Estimates only: a machine-learned model predicted what each named method would give, and no value below is a calculation or measurement. Some random noise has been added.

At the surrogate r2SCAN level, the segregation energy (negative when the best interface site is more stable than a site inside the semiconductor) for the TiNi2Ga/SiGe(001) interface with the Hf interstitial (remark: an idealized interface) is -3.40 eV.
At the surrogate r2SCAN level, the segregation energy (minimum dopant energy over interface sites minus its energy within the semiconductor) for an interstitial Nb atom in the interfacial region of amorphous Zr0.8Sc0.2O1.9/Ge(001) (remark: an idealized interface; a learned potential made the glass) is -4.04 eV.
System: the Mo_i defect at the junction of TiB2 (AlB2 type) and Si(111) (remark: an idealized interface); functional: surrogate r2SCAN; interfacial segregation energy: -1.70 eV.
The surrogate r2SCAN prediction for the segregation energy (energy change on moving the dopant from inside the semiconductor to its most stable interface site) of an extra Zn atom between lattice sites at the plane of contact between Pt2Si (ThH2 type) and SiGe(001) (remark: an idealized interface) is -1.3 eV.
Question: For interstitial Fe at the interface between amorphous Ta0.6Si0.4O2.3 and Si(001) (remark: an idealized interface; a learned potential made the glass), what is the segregation energy per dopant atom in surrogate r2SCAN? Answer: -0.6 eV.
When the C_Ge substitutional defect at the junction of Au and Ge(001) (remark: an idealized interface) is treated with surrogate r2SCAN, the interfacial segregation energy (energy at the preferred interface site, taking the semiconductor interior as zero) is -0.1 eV.
Density functional theory with surrogate r2SCAN puts the segregation energy (negative when the best interface site is more stable than a site inside the semiconductor) for the Ag interstitial at the interface of Ti3Sb on Si(001) (remark: an idealized interface) at -2.0 eV.
For reference, the surrogate r2SCAN best-site segregation energy (interface minus semiconductor interior) for Ga substituting for Ge at the Sb/Ge(001) interface (remark: an idealized interface) is -0.13 eV.
According to surrogate r2SCAN, the segregation energy per dopant atom for the B_i defect sitting between the WP2 (relaxed from COD 1537273) film and the Si(111) surface (remark: an idealized interface) equals about -4.1 eV.
Modelling N at an interstitial site in the interfacial region of Ba/SiGe(110) (remark: an idealized interface) with surrogate r2SCAN, one finds that the interfacial segregation energy is -2.4 eV.
The segregation energy for Al on a host lattice site at the interface that Ge(110) forms with Mo3Ge (A15) (remark: an idealized interface), according to surrogate r2SCAN, is -0.68 eV.
